Predictions of a model fitted to DFT (not first-principles results).

With ML-r²SCAN+rVV10, we obtain for a-Si₀.₅₅B₀.₃₆Li₀.₀₉O₁.₆₉ (remark: a learned potential made the glass) a Young's modulus of 48.4 GPa.

With ML-r2SCAN, we obtain for CsIn(SeO4)2 in R-3 (at 300 K) an isotopically pure lattice thermal conductivity of 1.14 W/(m K).

Calculations on the tetragonal FeCo₄Rh₄(1 0 1) surface in I4/mmm with ML-r2SCAN yield a surface energy of 2.33 J/m².

Calculations on Au(111) on AlN(11−20) (wurtzite structure) with ML-r²SCAN+rVV10 with HSE06 band edges yield an electron barrier of 3.31 eV.

With ML-HSE06, we obtain for orthorhombic Ca₄InPTe₄ in Cmc2₁ a formation energy of -1.45 eV per atom.

Calculations on Ba4Ca2CuSn2Po3Te6 in C2/c with ML-HSE06 yield a predicted band gap of 0.68 eV.

With ML-r2SCAN, we obtain for Ba3MgTa2O9 in P-3m1 a mean electron effective mass of 0.87 electron masses.

With ML-r²SCAN+U, we obtain for trigonal Zr₂MnC₃O₉ in P3̄ a hole mass of 10.2 m_e.

With ML-r²SCAN+rVV10, we obtain for a-B₀.₈₃C₀.₀₉N₀.₀₈ (density 1.580 g/cm³) (remark: a learned potential made the glass) a Young's modulus of 133 GPa.

Calculations on C on the S site (CS) in orthorhombic Tl₃Si₂Se₃S₃ in Amm2 with ML-HSE06 (remark: further charges may be stable) yield a transition level above valence band (0/-1) of 0.84 eV.

Calculations on Li on the Hg site (LiHg) in orthorhombic HgZn₂S₃ in Fdd2 (at the chemical potential limit most favorable to the defect) with ML-r²SCAN with HSE06 band edges (remark: further charges may be stable) yield a formation energy with Fermi level in mid gap of 0.00 eV.

Calculations on monoclinic CsBeBr₃ in C2/m with ML-r²SCAN+rVV10 yield a hole mass of 3.6 m_e.